A fitted model's guesses (not simulated directly):

With ML-r²SCAN+rVV10, we obtain for K2HfAl3In3Ag2Se13 (space group C222) a mh* of 1.26 m_e. Calculations on KYHf3CN4 (space group Fdd2) with ML-r²SCAN yield a mh* of 0.67 m_e. With ML-r²SCAN+rVV10, we obtain for H4C5N4O2 (space group P2_1/c) a mh* of 6.0 m_e. Calculations on C4H16B5NO11 (space group P1) with ML-r²SCAN+rVV10 yield a mh* of 14.3 m_e. Calculations on NaLa12Sn2VO24 (space group R3) with ML-r²SCAN yield a mh* of 33 m_e. Calculations on C10H14NO5P (space group P2_1) with ML-r²SCAN+rVV10 yield a mh* of 8.4 m_e. Calculations on Mg2CoH7 (space group Fm-3m) with ML-r²SCAN yield a mh* of 4.7 m_e. Calculations on Ba3MgPu2O9 (space group P-3m1) with ML-r²SCAN yield a mh* of 11.7 m_e. With ML-r²SCAN, we obtain for Li6TeS2 (space group I4/mmm) a mh* of 0.88 m_e. Calculations on Zn3Cu2GeO7 (space group Cmmm) with ML-r²SCAN+U yield a mh* of 2.23 m_e. Calculations on TiMn2Cr3In6Sb3O22 (space group P-1) with ML-r²SCAN+U yield a mh* of 7.3 m_e. Calculations on Sr2PdHfO6 (space group Fm-3m) with ML-r²SCAN yield a mh* of 2.61 m_e.